Machine-learning estimates, not calculations

compound & method & remark & work of separation [J/m2] \\
\hline
P4/mcc TaTe4(100) on I-42m V3S(110) & estimated r2SCAN+rVV10 & - & 1.3 \\
Cmcm CrB(010) on R3m InSe(0001) & estimated r2SCAN+rVV10 & this method failed a lab check: work of separation & 1.5 \\
rhombohedral BiAlO$_{3}$(11$\bar{2}$0) grown on cubic CuI(110) & estimated r2SCAN+rVV10 & - & 0.5 \\
hexagonal Lu(0001) grown on orthorhombic CaSO$_{4}$(100) & estimated r2SCAN+rVV10 & this method failed a lab check: work of separation & 1.1 \\
cubic PrPt$_{2}$(100) grown on orthorhombic CrB$_{4}$(101) & estimated r2SCAN+rVV10 & - & 3.4 \\
cubic CoGa(110) grown on cubic Ba$_{2}$MgWO$_{6}$(111) & estimated r2SCAN+rVV10 & this method failed a lab check: work of separation & 0.8 \\
Fm-3m VN(100) on P63/mmc Tb(10-10) & estimated r2SCAN+rVV10 & - & 2.8 \\
hexagonal SrPd$_{5}$(0001) grown on rhombohedral MgAl$_{2}$Se$_{4}$(0001) & estimated r2SCAN+rVV10 & this method failed a lab check: work of separation & 0.9 \\
cubic Ti$_{3}$AlC(111) grown on orthorhombic Cu$_{3}$Al(100) & estimated r2SCAN+rVV10 & - & 3.6 \\
orthorhombic TiB(001) grown on cubic CoSi(110) & estimated r2SCAN+rVV10 & - & 4.3 \\
tetragonal CuAl$_{2}$(211) grown on trigonal MgBr$_{2}$(0001) & estimated r2SCAN+rVV10 & this method failed a lab check: work of separation & 0.3 \\
cubic VH$_{2}$(111) grown on hexagonal Ti$_{2}$AlC(0001) & estimated r2SCAN+rVV10 & - & 4.4 \\